Machine-learned estimates follow: all values approximate what the named method would give, and none is a calculation or measurement. Some random noise has been added.

Evaluating the bulk-to-interface segregation energy for a single gallium atom replacing Ge placed at the a-Ti₀.₈Zr₀.₂O₂-on-Ge(100) interface (remark: an idealized interface; a learned potential made the glass) with ML-estimated DFT (r2SCAN) gives -0.3 eV.
In ML-estimated DFT (r2SCAN), the dopant segregation energy (best interface site relative to the semiconductor interior, negative if the interface is preferred) associated with cobalt at an interstitial site at the interface of Cu on Ge(110) (remark: an idealized interface) is about -1.1 eV.
Question: For arsenic occupying one Si site at the interface of Au (fcc) on Si(110) (remark: an idealized interface), what is the interfacial segregation energy (energy at the preferred interface site, taking the semiconductor interior as zero) in ML-estimated DFT (r2SCAN)? Answer: about -0.96 eV.
Property: segregation energy per dopant atom; system: hafnium at an interstitial site at the plane of contact between CoSi and Si(110) (remark: an idealized interface); ML-estimated DFT (r2SCAN) value: -3.56 eV.
If you need the solute segregation energy (energy with the dopant at its preferred interface site less that with it in the semiconductor) for an interstitial aluminum atom at the buried interface of Rh₂Ge-covered Si(100) (remark: an idealized interface), ML-estimated DFT (r2SCAN) gives -4.1 eV.
Property: interface segregation energy; system: interstitial zirconium at the plane of contact between ZrRh₃ (relaxed from COD 1539035) and Si(100) (remark: an idealized interface); ML-estimated DFT (r2SCAN) value: -2.89 eV.
Our ML-estimated DFT (r2SCAN) estimate of the interface segregation energy for magnesium on the Si sublattice sitting between the Na film and the Si(100) surface (remark: an idealized interface) is -2.1 eV.
Property: dopant segregation energy (positive if the dopant prefers the semiconductor interior to every interface site); system: substitutional nitrogen at the boundary between Si(110) and a film of CuTe (relaxed from COD 1526237) (remark: an idealized interface); ML-estimated DFT (r2SCAN) value: -3.5 eV.
Checked the ML-estimated DFT (r2SCAN) segregation energy per dopant atom for YSb on Ge(100) with fluorine at an interstitial site at the interface (remark: an idealized interface) and got -3.0 eV.
